Estimates for ideal, clean interfaces

ML-estimated r²SCAN+rVV10 predicts that I4/mmm Hf3Te2(001) on P63/m Nb3Se4(10-10) has a work of separation W_sep of 0.75 J m-2.
ML-estimated r²SCAN+rVV10 predicts that the La₂TiO₅(100)/HgF₂(110) interface has a work of separation W_sep of 2.19 J m-2.
ML-estimated r²SCAN+rVV10 predicts that the Ru₂B₃(10-12)/AlO₂H(100) interface (remark: this method failed a lab check: work of separation) has a work of separation W_sep of 1.03 J m-2.
ML-estimated r²SCAN+rVV10 predicts that the Ti₂AlC(0001)/Ir₂Si(010) interface has a work of separation W_sep of 5.75 J m-2.
ML-estimated r²SCAN+rVV10 gives the TmAu(111)/FeRh(110) interface a work of separation W_sep of 2.94 J m-2.
ML-estimated r²SCAN+rVV10 predicts that CuZn(110) on InTaO4(010) (wolframite structure) (remark: this method failed a lab check: a work of adhesion's change between two substrates) has a work of separation W_sep of 1.43 J m-2.
ML-estimated r²SCAN+rVV10 gives the Ru(10-11)/ScAlCO(10-11) interface (remark: this method failed a lab check: work of separation) a work of separation W_sep of 2.78 J m-2.
ML-estimated r²SCAN+rVV10 predicts that P4/mmm MnPt(001) on P-3m1 CaZn2As2(10-11) (remark: this method failed a lab check: work of separation) has a work of separation W_sep of 2.13 J m-2.
ML-estimated r²SCAN+rVV10 predicts that the Rh(111)/Pd(100) interface has a work of separation W_sep of 4.04 J m-2.
ML-estimated r²SCAN+rVV10 predicts that Y(0001) in contact with TiO₂(101) (rutile structure) (remark: this method failed a lab check: a work of adhesion's change between two substrates) has a work of separation W_sep of 3.13 J m-2.
ML-estimated r²SCAN+rVV10 gives P-3m1 TiS2(0001) on Fm-3m Rb2S(111) a work of separation W_sep of 0.35 J m-2.
ML-estimated r²SCAN+rVV10 predicts that the BaAg₅(11-21)/SrHg(111) interface has a work of separation W_sep of 1.36 J m-2.
ML-estimated r²SCAN+rVV10 gives the NdGaO₃(110)/CuGaS₂(103) interface a work of separation W_sep of 1.07 J m-2.
ML-estimated r²SCAN+rVV10 predicts that the RuAl(100)/Nb₃B₂(110) interface has a work of separation W_sep of 5.97 J m-2.
ML-estimated r²SCAN+rVV10 predicts that the LiGa(100)/SiS₂(010) interface (remark: this method failed a lab check: work of separation) has a work of separation W_sep of 0.26 J m-2.
ML-estimated r²SCAN+rVV10 predicts that the Hf(10-11)/Pd₂Ge(11-21) interface has a work of separation W_sep of 3.87 J m-2.
ML-estimated r²SCAN+rVV10 gives Pm-3m MgPd(110) on Pbcn W2C(101) a work of separation W_sep of 3.1 J m-2.
ML-estimated r²SCAN+rVV10 gives the HfIr₃(111)/FeP₂(001) interface (remark: this method failed a lab check: work of separation) a work of separation W_sep of 4.5 J m-2.
ML-estimated r²SCAN+rVV10 gives P42/nmc HfO2(001) on I-42d ZnCN2(110) a work of separation W_sep of 0.72 J m-2.
ML-estimated r²SCAN+rVV10 gives Fd-3m Si(110) on P63mc ZnO(11-20) a work of separation W_sep of 2.28 J m-2.
ML-estimated r²SCAN+rVV10 gives the SrAg₅(11-21)/Nb₃Se₄(10-10) interface a work of separation W_sep of 1.21 J m-2.
ML-estimated r²SCAN+rVV10 gives Al₃Sc(111) in contact with CaMoO₄(112) (scheelite type) (remark: this method failed a lab check: a work of adhesion's change between two substrates) a work of separation W_sep of 0.94 J m-2.
ML-estimated r²SCAN+rVV10 gives the Ti(0001)/Pt₃Te₄(0001) interface a work of separation W_sep of 2.43 J m-2.
ML-estimated r²SCAN+rVV10 gives the NiSi₂(111)/Nb₃S₄(10-10) interface a work of separation W_sep of 1.64 J m-2.
ML-estimated r²SCAN+rVV10 predicts that the CoGe(001)/CrB₄(100) interface has a work of separation W_sep of 4.78 J m-2.
ML-estimated r²SCAN+rVV10 predicts that the Si₃Ge(210) [diamond structure (310)]/MgB₄(001) interface has a work of separation W_sep of 2.37 J m-2.
ML-estimated r²SCAN+rVV10 predicts that the Cu(111)/tetragonal YSi₂(103) interface has a work of separation W_sep of 2.39 J m-2.
ML-estimated r²SCAN+rVV10 predicts that the BaAg₂(011)/Ag₂BaGeS₄(110) interface (remark: this method failed a lab check: work of separation) has a work of separation W_sep of 1.3 J m-2.
ML-estimated r²SCAN+rVV10 predicts that P63/mmc Ti(0001) on P63/mmc BaAgSb(0001) (remark: this method failed a lab check: work of separation) has a work of separation W_sep of 0.77 J m-2.
ML-estimated r²SCAN+rVV10 predicts that the tetragonal YSi₂(101)/Cu(110) interface has a work of separation W_sep of 2.8 J m-2.
ML-estimated r²SCAN+rVV10 predicts that the Pt(100)/RbTmO₂(10-11) interface (remark: this method failed a lab check: work of separation) has a work of separation W_sep of 0.77 J m-2.
ML-estimated r²SCAN+rVV10 gives the YPO₄(100)/PtS₂(0001) interface a work of separation W_sep of 0.38 J m-2.